At the ML-DFT-HSE06 level, LiAc4Tl3Cd4I24 (space group Fmm2) shows an estimated band gap of 3.38 eV. According to ML-DFT-r2SCAN, a-SiO2/a-HfO2 (oxide layer: 75% Ca + 25% Ho) (remark: a learned potential made the glass; this method failed a lab check; the HfO2 is largely crystalline) has a threshold shift of -0.759 V. At the ML-DFT-r2SCAN level, the Y2ReAl3 (10-14) surface (space group R-3m, No. 166) shows a work function of 3.54 eV. At the ML-r2SCAN+rVV10 with HSE06 band edges level, Pn-3m Cu2O(111) on Pm-3m LaAlO3(110) shows a valence offset (film less substrate) of 2.45 eV. At the ML-r2SCAN+U level, NiSnTaO6 (space group Cc, No. 9) shows a mean electron mass of 2.75 electron masses. According to ML-r2SCAN+rVV10, cubic ZrMo2 (100)/orthorhombic Nb3B4 (101) (remark: this method failed a lab check) has a work of separation of 5.16 J/m². According to ML-DFT-r2SCAN, Sr6Ir3Os8Rh4C12 (space group P3, No. 143) has a shear modulus of 69 GPa. According to ML-DFT-r2SCAN, Mg2CdSeS2 (space group Cmc21, No. 36) has an energy of formation of -1.32 eV per atom. At the ML-r2SCAN with HSE06 band edges level, a TiCu2Al contact on Si (111), with La segregation (remark: this method failed a lab check) shows an electron barrier of 0.25 eV. According to ML-HSE06 + SOC, In0.3125Al0.6875As0.6875Sb0.3125/Al0.25Ga0.75As0.625Sb0.375 on InP(001) (remark: this method failed a lab check) has a hole barrier from the first layer into the second of -0.20 eV. According to an ML model of a dielectric-dependent hybrid + SOC, the SrxPb1−xTiO3 (x = 0.5)–LaScO3 heterointerface, coherently strained to (001)-oriented LSAT (remark: this method failed a lab check) has an electron barrier from the first layer into the second of 2.64 eV. According to ML-r2SCAN+rVV10 with HSE06 band edges, TiN(001) on Y2Si2O7(111) (thortveitite structure) has an electron barrier of 1.56 eV. At the ML-r2SCAN+rVV10 level, amorphous Si64B21Al15 oxide (remark: a learned potential made the glass) shows a formation energy of -2.90 eV/atom. According to an ML model of a learned potential, a-Si-Mg-Ti-O-N (cation ratio Si:Mg:Ti = 55:36:9, N/(N+O) = 0.17) has a density of 2.72 g/cm³. At the ML-r2SCAN with hybrid band edges level, the a-Be0.7Si0.3O1.3/SiGe insulator-semiconductor interface (remark: a learned potential made the glass; this method failed a lab check) shows an electron barrier of 3.30 eV. At the ML-DFT-PBEsol level, the (110) surface of MgZr2N3 (space group I4/mmm) shows a work function of 2.44 eV.